Estimated by a model fitted to DFT

| Compound | Functional | Remark | Work of separation [J/m^2] |
|---|---|---|---|
| I4/mcm Mo5Si3(110) on Pm-3m BaSnO3(110) | ML-r²SCAN+rVV10 | this method failed a lab check: work of separation | 2.66 |
| P-31m Ta2N(0001) on Fm-3m Co2FeAl(111) | ML-r²SCAN+rVV10 | - | 5.51 |
| tetragonal YSi2(001)/trigonal La2O2Se(01-11) stack | ML-r²SCAN+rVV10 | this method failed a lab check: work of separation | 0.9 |
| trigonal TiSe2(0001)/cubic ZnGa2O4(111) stack | ML-r²SCAN+rVV10 | this method failed a lab check: work of separation | 0.82 |
| hexagonal NbN(10-10)/tetragonal MoO2(101) stack | ML-r²SCAN+rVV10 | - | 1.96 |
| cubic YZn(100)/cubic LaRh2(100) stack | ML-r²SCAN+rVV10 | - | 3.46 |
| hexagonal NiAs(10-11)/tetragonal CuGaS2(101) stack | ML-r²SCAN+rVV10 | this method failed a lab check: work of separation | 1.26 |
| Pm-3m ZrRu(100) on P42/mnm SnO2(101) | ML-r²SCAN+rVV10 | this method failed a lab check: work of separation | 4.53 |
| rhombohedral RbYS2(0001)/rhombohedral Bi2Se3(0001) stack | ML-r²SCAN+rVV10 | - | 0.26 |
| tetragonal Ti5Te4(100)/cubic Ba3SnO(111) stack | ML-r²SCAN+rVV10 | - | 0.91 |
| C2/m Hf2Te(100) on Pnma TiB(001) | ML-r²SCAN+rVV10 | - | 2.4 |
| cubic LaS(100)/monoclinic Al2O3(100) stack | ML-r²SCAN+rVV10 | this method failed a lab check: work of separation | 0.64 |
| cubic HfIr3(100)/orthorhombic Ag2O3(010) stack | ML-r²SCAN+rVV10 | this method failed a lab check: work of separation | 7.5 |
| monoclinic ZrTe3(001)/orthorhombic BaZnOS(110) stack | ML-r²SCAN+rVV10 | this method failed a lab check: work of separation | 0.51 |
| cubic MgTe2(110)/cubic CsPbBr3(110) stack | ML-r²SCAN+rVV10 | - | 0.51 |
| Pnma CaSnO3(010) on C2/m SrBi2O4(100) | ML-r²SCAN+rVV10 | - | 0.65 |
| cubic Pt(111)/cubic Ba2MgWO6(100) stack | ML-r²SCAN+rVV10 | this method failed a lab check: work of separation | 1.23 |
| hexagonal MoP(10-11)/orthorhombic Nb2C(100) stack | ML-r²SCAN+rVV10 | - | 3.8 |
| cubic LaPb3(110)/rhombohedral PtCoO2(0001) stack | ML-r²SCAN+rVV10 | - | 3.63 |
| I4/mmm TiAl3(101) on Immm Nb3B4(101) | ML-r²SCAN+rVV10 | - | 4.27 |
| orthorhombic Cu2SnTe3(010)/hexagonal Pd2Si(10-10) stack | ML-r²SCAN+rVV10 | - | 1.32 |
| rhombohedral Y2C(0001)/cubic Li3Sb(111) stack | ML-r²SCAN+rVV10 | this method failed a lab check: work of separation | 0.91 |
| cubic Na2Se(111)/rhombohedral NaBiO3(0001) stack | ML-r²SCAN+rVV10 | - | 0.68 |
| cubic BeTe(100)/cubic KMgH3(100) stack | ML-r²SCAN+rVV10 | - | 1.09 |
| P63/mmc V2GaC(0001) on P63/mmc Cr2AlC(0001) | ML-r²SCAN+rVV10 | - | 6.76 |
| Pd(111)/Ta2O5(110) (B-type pentoxide structure) | ML-r²SCAN+rVV10 | this method failed a lab check: a work of adhesion's change between two substrates | 1.26 |
| Pnma Co2Si(001) on Cmcm HfSi2(001) | ML-r²SCAN+rVV10 | - | 3.74 |
| P-3m1 ZrTe2(0001) on P6/mmm LaZn5(11-21) | ML-r²SCAN+rVV10 | - | 0.95 |
| tetragonal AgLaOS(102)/cubic SrZrO3(110) stack | ML-r²SCAN+rVV10 | - | 1.23 |
| Fd-3m LaNi2(100) on Fm-3m LaMg3(100) | ML-r²SCAN+rVV10 | - | 2.39 |
| P63/mcm Sc5Si3(0001) on P-1 CaGe2O5(010) | ML-r²SCAN+rVV10 | this method failed a lab check: work of separation | 2.11 |
| hexagonal Pd2Ge(10-10)/cubic VRh3(100) stack | ML-r²SCAN+rVV10 | - | 4.22 |